# Learned estimates of DFT results for materials that may not exist

We ran ML-r²SCAN with HSE06 band edges on fluorine at the oxygen position in tetragonal Sr2GaTaO6 (strontium gallium tantalum oxide) [I4/m, No. 87] (remark: further charges may be stable) and found that its E(0/-) - E_VBM is 4.97 eV.